Surrogate-model predictions

Formula, Theory, Remark, Work of separation [J/m2]
protactinium(110)/dirhodium phosphide (110), surrogate r2SCAN+rVV10, -, 4.42
palladium monogermanide (011)/TmAu(100), surrogate r2SCAN+rVV10, -, 3.05
Hf(0001) on Sb2O3(100) (valentinite structure), surrogate r2SCAN+rVV10, this method failed a lab check: a work of adhesion's change between two substrates, 1.25
ruthenium(10-10)/platinum silicide (100), surrogate r2SCAN+rVV10, -, 4.17
titanium nitride (100)/indium(001), surrogate r2SCAN+rVV10, -, 0.9
lead fluoride (111)/gallium antimonide (111)B, surrogate r2SCAN+rVV10, -, 0.42
Cmcm VB(111) on I41/amd Mo2N(001), surrogate r2SCAN+rVV10, -, 4.28
I4/mcm BaTe2(101) on Fm-3m TbN(100), surrogate r2SCAN+rVV10, -, 0.72
P21/c MoO2(10-1) on R-3 BaSnF6(01-12), surrogate r2SCAN+rVV10, this method failed a lab check: work of separation, 0.72
titanium disilicide (010) [Fddd]/diplatinum silicide (100), surrogate r2SCAN+rVV10, -, 3.01
Ti3InN(100)/YMg(110), surrogate r2SCAN+rVV10, -, 2.29
nickel(111)/InGaAs2(100) [zincblende (110)], surrogate r2SCAN+rVV10, this method failed a lab check: work of separation, 2.2
Fm-3m Pb(100) on F-43m ZnSe(110), surrogate r2SCAN+rVV10, this method failed a lab check: work of separation, 0.38
Pa-3 PdAs2(100) on Fm-3m ZrO2(111), surrogate r2SCAN+rVV10, this method failed a lab check: work of separation, 0.68
LaRh2(110)/Zr3Te(100), surrogate r2SCAN+rVV10, -, 3.53
Pnma Pd3B(010) on Fm-3m NiSi2(111), surrogate r2SCAN+rVV10, -, 3.07
Ni3Sn4(100)/thallium chloride (110), surrogate r2SCAN+rVV10, this method failed a lab check: work of separation, 1.04
vanadium diboride (10-11)/vanadium(100), surrogate r2SCAN+rVV10, -, 4.38
Fm-3m LaBi(100) on Fm-3m HoAs(100), surrogate r2SCAN+rVV10, -, 0.84
ruthenium aluminide (110)/NiSi3P4(102), surrogate r2SCAN+rVV10, this method failed a lab check: work of separation, 3.24
lutetium(10-10)/titanium nitride (100), surrogate r2SCAN+rVV10, -, 2.56
RbNdSe2(10-14)/beryllium oxide (10-10), surrogate r2SCAN+rVV10, -, 0.71
MnIr(110)/Ti2InN(0001), surrogate r2SCAN+rVV10, -, 5.18
dimolybdenum nitride (101)/copper(110), surrogate r2SCAN+rVV10, -, 4.45
LaPb3(111)/YZn(100), surrogate r2SCAN+rVV10, -, 1.96
silver(111)/YLF(101) (scheelite structure) interface, surrogate r2SCAN+rVV10, this method failed a lab check: a work of adhesion's change between two substrates, 0.39
niobium ditelluride (10-1)/Ta6S(10-1), surrogate r2SCAN+rVV10, -, 1.57
P-3m1 TiSe2(0001) on P63/mcm Hf5Ge3(10-11), surrogate r2SCAN+rVV10, -, 2.01
P-3m1 AgScSe2(10-10) on F-43m NdPdBi(110), surrogate r2SCAN+rVV10, -, 1.29
P6/mmm SrPd5(10-10) on P63/mmc Cd(10-10), surrogate r2SCAN+rVV10, -, 3.08
palladium diantimonide (111)/Pt6Si5(001), surrogate r2SCAN+rVV10, -, 2.27
yttrium fluorosulfide (0001)/dysprosium chloride (001), surrogate r2SCAN+rVV10, -, 0.35